These calculated values have been blurred a little, so none is exact

α-Al2O3, nearest-neighbour pair of Ge on the Al sublattice and the H interstitial by approximate HSE06 => binding energy (positive if they attract) (Fermi level at mid-gap) -0.39 eV
monoclinic HfO2, Nb_Hf-V_Hf complex by approximate HSE06 (remark: the host may rearrange around Nb_Hf–v_Hf(+1); Nb_Hf–v_Hf can rearrange into a lower defect; the host may rearrange around v_Hf(0)) => fixed-charge binding energy for Nb_Hf(+1) + v_Hf(0) → Nb_Hf–v_Hf(+1) 0.05 eV